Every entry in this file is a machine-learned estimate of what the listed functional would return, not a calculated or measured result. Some random noise has been added.

The short answer is that the ML-estimated HSE06 pairing energy (isolated neutral defects minus neutral pair, positive if bound) for Be on a host lattice site next to one Ni atom in an interstitial position in silicon is 2.0 eV.
The interstitial-to-cluster binding energy that ML-estimated HSE06 assigns to the complex formed when the Ni interstitial joins a dopant-vacancy complex of composition In2V in silicon (remark: all defects neutral) is about 2.03 eV.
Note on La occupying one Si site adjacent to Re at a site normally held by Si in SiGe: association energy (energy released on pairing, with all species neutral) with ML-estimated HSE06 is 1.09 eV.
The ML-estimated HSE06 value of the pairing energy (isolated neutral defects minus neutral pair, positive if bound) for a pair of adjacent defects in SiGe (F-43m) comprising the La-on-Ge substitution and one C atom in an interstitial position is 2.57 eV.
For a system consisting of Ru substituting for Ge and an interstitial Au atom side by side in Ge, the ML-estimated HSE06 defect binding energy (pair and separate parts all uncharged, positive means bound) is about 1.6 eV.
ML-estimated HSE06 sequential binding energy (energy with which the preformed neutral cluster holds one further neutral interstitial) for the S_i defect bound to the vacancy-dopant cluster Sb2V in silicon: 3.20 eV.
For the pair binding energy of an extra Au atom between lattice sites with interstitial B as its nearest neighbour in SiGe, ordered as zinc blende (the real alloy is random) (remark: all defects neutral), ML-estimated HSE06 yields about 1.7 eV.
Result for the Pt_i defect and interstitial Fe in adjacent positions in the Ge (Fd-3m) lattice, ML-estimated HSE06 level, pair binding energy (energy of the isolated neutral defects minus that of the neutral pair): 1.0 eV.
Result for the vacancy-dopant cluster ZnPV in Si, ML-estimated HSE06 level, cluster binding energy (isolated neutral vacancy and dopants minus the neutral cluster): about 3.5 eV.
Result for an extra Ag atom between lattice sites immediately neighbouring substitutional Li on the Si site in SiGe, ordered as zinc blende (the real alloy is random) (remark: all defects neutral), ML-estimated HSE06 level, pair binding energy: 3.04 eV.
Question: For the Cl_i defect bound to a monovacancy with one Al substituted in its first shell in Ge (Fd-3m) (remark: all defects neutral), what is the incremental interstitial binding energy in ML-estimated HSE06? Answer: 3.0 eV.
The ML-estimated HSE06 value of the binding energy (separated minus paired, all defects neutral) for the first-neighbour pair formed by Ni at an interstitial site and vanadium occupying one Ge site in germanium is 0.9 eV.
For the first-neighbour pair formed by the Au_i defect and Ta at a site normally held by Ge in SiGe (F-43m) (remark: all defects neutral), the ML-estimated HSE06 defect-defect binding energy is about 3.1 eV.
Within the ML-estimated HSE06 approximation, the binding energy (cost of moving the two defects far apart, all species neutral) for the Fe_Ge substitutional defect next to substitutional Nb on the Ge site in SiGe takes the value 1.26 eV.
